Learned estimates of DFT results for known or invented materials (not simulated directly).

When the interface between MgRh and InAlP2(001) is calculated with ML-r2SCAN, the interface energy is -0.15 J m-2.
When the interface between YGa6 and InAlAs2(001) is calculated with ML-r2SCAN, the interface energy is -0.07 J m-2.